Crystal, Space group, Case, Method, Remark, Result
amorphous Se77Sc23 oxide, -, -, ML-DFT-r2SCAN, a learned potential made the glass, formation energy -1.89 eV/atom
"Sb2Te3(0001)/MgF2(100), coincidence cell 2", -, -, ML-r2SCAN+rVV10 with HSE06 band edges, -, VBO (Sb2Te3 relative to MgF2) 6.54 eV
"P63/mcm Y5Ge3(0001) on Pm-3m YAg(100), fit 4", -, -, ML-r2SCAN+rVV10, this method failed a lab check, work of separation 2.52 J/m²
TbFe2B2 (terbium iron boride), I4/mmm, -, ML-DFT-r2SCAN, -, plasma frequency 3.66 eV
intermetallic SrAuSn2, P4mm, -, "ML-r2SCAN+rVV10, quasi-harmonic to first order", -, mean linear thermal expansion coefficient at room temperature from r2SCAN 16.4 ppm/°C
Hg0.5Mg0.5S/Al0.25Ga0.75P on GaP(001), -, -, ML-HSE06 + spin-orbit coupling, this method failed a lab check, CBO (Al0.25Ga0.75P relative to Hg0.5Mg0.5S) 0.84 eV
Pb2P2S6 (lead hexathiohypodiphosphate), P2_1/c, -, ML-DFT-HSE06, -, predicted energy gap 2.97 eV
Cu(001) on Na2O(110) (antifluorite structure), -, -, ML-r2SCAN+rVV10, this method failed a lab check, work of separation 1.14 J/m²
intermetallic WPd3Pt4, I4/mmm, -, ML-DFT-r2SCAN, -, predicted energy gap 0.00 eV
CaCoTeO5, C2/c, -, ML-r2SCAN+U, -, ΔHf -1.87 eV/atom
"Sr0.5Pb0.5Sn0.75Ti0.25O3/Ba0.5Pb0.5Zr0.5Ge0.5O3 heterojunction, coherently strained to (001)-oriented Na0.5Ag0.5NbO3", -, -, an ML model of a dielectric-dependent hybrid + spin-orbit coupling, this method failed a lab check, CBO (Ba0.5Pb0.5Zr0.5Ge0.5O3 relative to Sr0.5Pb0.5Sn0.75Ti0.25O3) 0.24 eV
NbReAs (niobium rhenium arsenide), Pnma, -, ML-DFT-r2SCAN, -, rigidity modulus 81 GPa
KBSe2, R-3c, -, ML-DFT-r2SCAN, -, mh* 1.09 m0
BaCa2Ce, P4/mmm, -, ML-DFT-r2SCAN, -, plasma frequency 1.64 eV
SnTe (tin telluride), P6_3mc, "tin vacancy migration, ion charge: 2, path: the easiest", ML-r2SCAN+rVV10 on a learned potential's paths, -, migration barrier Em 0.70 eV
Pb3Mo on amorphous SiO2, -, -, ML-DFT-r2SCAN, a learned potential made the glass, work of separation W_sep without relaxation 0.06 J/m²
Ni (nickel), P6_3/mmc, dilute Ga solute, ML-DFT-r2SCAN, -, E_sol relative to the pure solute element -0.96 eV
Pd5S3C, P63/mcm, (11-22) surface, ML-r2SCAN+rVV10, -, work function Φ 5.20 eV
PdSb2/ZnO(000-1), -, -, ML-DFT-r2SCAN, -, interfacial energy γ 1.30 J/m²
Hg0.4375Mg0.5625S0.4375Te0.5625/CdTe0.25Se0.75 on InP0.6875Sb0.3125(001), -, -, ML-HSE06 + spin-orbit coupling, this method failed a lab check, VBO (Hg0.4375Mg0.5625S0.4375Te0.5625 relative to CdTe0.25Se0.75) 0.05 eV
intermetallic Y3Zn9Fe3Pd, P4/mmm, -, ML-DFT-r2SCAN, -, incompressibility 91 GPa
Fe5Rh4Pt4Sn, P4/nmm, -, ML-DFT-r2SCAN, -, rigidity modulus 80 GPa
AgC4NH3F, P-1, -, ML-r2SCAN+rVV10, -, rigidity modulus 7.5 GPa
K2SiS4, C2/m, -, ML-r2SCAN+rVV10, -, average electron effective mass 1.39 m0